Machine-learning estimates, not calculations

{"compound": "CaF2", "space_group": "Fm-3m", "system": "F on Ca's site next to N on F's site", "method": "ML-predicted HSE06", "remark": "shallow levels aren't counted", "0/-1 ionization level above the VBM [eV]": 4.23}
{"compound": "4H-SiC", "system": "nearest-neighbour pair of substitutional S on the C site and As at a site normally held by Si", "method": "ML-HSE06", "remark": "shallow levels aren't counted", "transition level above valence band (+3/+2) [eV]": 1.29}
{"compound": "La2O3", "system": "interstitial As atom carrying total charge +1, hexagonal", "method": "ML-HSE06", "kinetic barrier to long-range diffusion [eV]": 1.09}
{"compound": "β-Si3N4", "system": "single Zr atom replacing Si next to C occupying one Si site", "method": "ML-estimated HSE06", "binding energy evaluated at mid-gap [eV]": 0.73}